Machine-learning estimates, not calculations

We ran ML-HSE06 on the Al_B-P_N complex in bulk hexagonal BN and found that its energy gain upon Al_B(0) + P_N(+2) → Al_B–P_N(+2) is 1.44 eV.